ML-DFT (r2SCAN) predicts that Zr24Mo12N19 (space group P4/nmm) has a modulus of rigidity (G) of 143 GPa.
ML-DFT (r2SCAN) predicts that Sn2Ag13CuCoSr6 (space group P-31m) has a modulus of rigidity (G) of 18.8 GPa.
ML-DFT (r2SCAN) predicts that Ni2Rh3Ge3B (space group P63/mcm) has a modulus of rigidity (G) of 64 GPa.
ML-DFT-PBEsol gives Zn9Pt7 (space group Pm-3m) a modulus of rigidity (G) of 65 GPa.
ML-DFT (r2SCAN) gives the Sr-Ir-In compound SrIr2In9 (space group P6/mmm) a modulus of rigidity (G) of 31.9 GPa.
ML-DFT (r2SCAN) gives AuGeSe (space group Pca21) a modulus of rigidity (G) of 24.7 GPa.
ML-DFT (r2SCAN) predicts that the Cr-Ni compound Cr2Ni7 (space group C2/m) has a modulus of rigidity (G) of 99 GPa.
ML-DFT (r2SCAN) gives Sc6Tc3Ni13Si7 (scandium technetium nickel silicide) (space group R3m) a modulus of rigidity (G) of 89 GPa.
ML-r2SCAN+rVV10 predicts that Ho7CaSi8S24 (space group R3) has a modulus of rigidity (G) of 18.1 GPa.
ML-DFT (r2SCAN) predicts that the Mg-Zr-Ag-Ga compound MgZrAgGa (space group F-43m) has a modulus of rigidity (G) of 39.1 GPa.
ML-DFT (r2SCAN) gives AuSnSe2 (gold tin selenide) (space group R-3m) a modulus of rigidity (G) of 22.0 GPa.
ML-r2SCAN+rVV10 gives FeMgLaCaO6 (space group Pc) a modulus of rigidity (G) of 84 GPa.
ML-r2SCAN+rVV10 predicts that strontium arsenide (Sr3As2) (space group R-3c) has a modulus of rigidity (G) of 14.8 GPa.
ML-r2SCAN+rVV10 predicts that Al3Si2Te6 (space group P42/nmc) has a modulus of rigidity (G) of 15.1 GPa.
ML-DFT (r2SCAN) predicts that the V-Rh-Pd-Cu compound VRhPdCu (space group P4mm) has a modulus of rigidity (G) of 72 GPa.
ML-DFT (r2SCAN) predicts that the Hf-Nb-Tc compound HfNbTc (space group Cmcm) has a modulus of rigidity (G) of 86 GPa.
ML-DFT (r2SCAN) gives BaMg2Ge4Ir2 (space group P4mm) a modulus of rigidity (G) of 41.7 GPa.
ML-DFT (r2SCAN) gives Li5InSbRu2O10 (space group P42nm) a modulus of rigidity (G) of 70 GPa.
ML-r2SCAN+U gives TeVO5 (space group Pbcm) a modulus of rigidity (G) of 64 GPa.
ML-DFT (r2SCAN) predicts that Sr6PtO5 (strontium platinum oxide) (space group C2/m) has a modulus of rigidity (G) of 50 GPa.
ML-DFT (r2SCAN) predicts that Ba5Zn9CuSiPd9 (space group R-3m) has a modulus of rigidity (G) of 18.7 GPa.
ML-DFT (r2SCAN) predicts that YbPdGe (ytterbium palladium germanide) (space group Imm2) has a modulus of rigidity (G) of 41.2 GPa.
ML-DFT (r2SCAN) predicts that CuPd2O4 (copper palladium oxide) (space group Fd-3m) has a modulus of rigidity (G) of 36.1 GPa.
ML-DFT (r2SCAN) predicts that Al4MnGeO2 (space group I-42d) has a modulus of rigidity (G) of 38.3 GPa.